Surrogate-model predictions

ML-estimated r2SCAN+rVV10 run on MoC(10-10) deposited on Cu3NbSe4(100) (remark: this method failed a lab check: work of separation) finished: work of interfacial separation = 1.1 J/m^2
ML-estimated r2SCAN+rVV10 run on Cu(111) deposited on YbHg(111) finished: work of interfacial separation = 2.35 J/m^2